Surrogate-model predictions

estimated r2SCAN+rVV10 gives InGaAs₂(100) [zincblende (110)] on InGaO₃(0001) a work of separation of 1.33 J m-2.

estimated r2SCAN+rVV10 predicts that RuB₂(100) on TaGe₂(10-11) has a work of separation of 2.9 J m-2.

estimated r2SCAN+rVV10 predicts that Pb(001) bonded to NaTaO₃(120) (remark: this method failed a lab check: a work of adhesion's change between two substrates) has a work of separation of 0.36 J m-2.

estimated r2SCAN+rVV10 gives R-3m PdCoO2(01-15) on I-42m Cu2HgSiTe4(110) (remark: this method failed a lab check: work of separation) a work of separation of 1.49 J m-2.

estimated r2SCAN+rVV10 predicts that P21/m Ir4Si5(001) on P-3m1 CaZn2P2(0001) (remark: this method failed a lab check: work of separation) has a work of separation of 1.67 J m-2.

estimated r2SCAN+rVV10 predicts that Ag(111) bonded to WO₃(010) (remark: this method failed a lab check: a work of adhesion's change between two substrates) has a work of separation of 0.61 J m-2.

estimated r2SCAN+rVV10 predicts that AgGaSe₂(110) on SrMg₂Sb₂(0001) has a work of separation of 0.66 J m-2.

estimated r2SCAN+rVV10 gives Pt₂Ge₃(100) on PtSb(10-10) a work of separation of 1.65 J m-2.

estimated r2SCAN+rVV10 gives WSi₂(001) on Ba₂HfS₄(001) (remark: this method failed a lab check: work of separation) a work of separation of 0.88 J m-2.

estimated r2SCAN+rVV10 gives Pm-3m HoHg(100) on Fm-3m YB12(110) a work of separation of 3.81 J m-2.

estimated r2SCAN+rVV10 predicts that Pd₃Te₂(010) on Ca(100) has a work of separation of 2.73 J m-2.

estimated r2SCAN+rVV10 predicts that TiSi₂(111) [Fddd] on Li₂PdO₂(001) (remark: this method failed a lab check: work of separation) has a work of separation of 1.09 J m-2.

estimated r2SCAN+rVV10 predicts that δ-NbN(100) on PtS(101) (remark: this method failed a lab check: work of separation) has a work of separation of 1.87 J m-2.

estimated r2SCAN+rVV10 gives P-6m2 MoC(10-10) on P-3m1 CaZn2P2(0001) (remark: this method failed a lab check: work of separation) a work of separation of 1.47 J m-2.

estimated r2SCAN+rVV10 gives I4/mmm WSi2(110) on P21/c Pd7Se2(001) a work of separation of 3.09 J m-2.

estimated r2SCAN+rVV10 predicts that hexagonal GaN(10-10) on OsAl₂(001) has a work of separation of 2.66 J m-2.

estimated r2SCAN+rVV10 predicts that DyH₂(110) on Cu₃Ge(100) has a work of separation of 1.68 J m-2.

estimated r2SCAN+rVV10 predicts that YPt₂(110) on HfB₂(10-11) has a work of separation of 3.49 J m-2.

estimated r2SCAN+rVV10 predicts that K(110) bonded to polar orthorhombic hafnia-structured ZrO₂(110) (remark: this method failed a lab check: a work of adhesion's change between two substrates) has a work of separation of 0.61 J m-2.

estimated r2SCAN+rVV10 predicts that PtSi(011) on RbDyS₂(11-20) (remark: this method failed a lab check: work of separation) has a work of separation of 1.18 J m-2.

estimated r2SCAN+rVV10 predicts that P63/mmc Ho(10-10) on Pnma IrGe(011) has a work of separation of 4.1 J m-2.

estimated r2SCAN+rVV10 gives Pm-3m NdCd(100) on Fm-3m Al(111) a work of separation of 2.18 J m-2.

estimated r2SCAN+rVV10 predicts that YCu₅(11-21) on SrGa₄(101) has a work of separation of 2.62 J m-2.

estimated r2SCAN+rVV10 predicts that TiAl(001) on NiS(02-21) has a work of separation of 4.41 J m-2.

estimated r2SCAN+rVV10 predicts that W₂B(101) on Bi₂O₃(010) (remark: this method failed a lab check: work of separation) has a work of separation of 1.59 J m-2.

estimated r2SCAN+rVV10 gives TiSi₂(010) [Cmcm] on Co₂Si(101) a work of separation of 4.55 J m-2.

estimated r2SCAN+rVV10 gives P4/mmm MnIr(112) on P63/mmc Ti3AlC2(0001) a work of separation of 4.57 J m-2.

estimated r2SCAN+rVV10 predicts that C2/m CuAl(001) on P63/mmc NiSb(10-11) has a work of separation of 3.26 J m-2.

estimated r2SCAN+rVV10 gives CaIr₂P₂(10-10) on KBr(110) a work of separation of 0.64 J m-2.

estimated r2SCAN+rVV10 predicts that CoPt(101) on NdS(100) has a work of separation of 2.08 J m-2.

estimated r2SCAN+rVV10 predicts that In(001) on NbTe₄(110) has a work of separation of 0.65 J m-2.

estimated r2SCAN+rVV10 predicts that Ir₄Si₅(10-1) on NbTe₂(20-1) has a work of separation of 1.08 J m-2.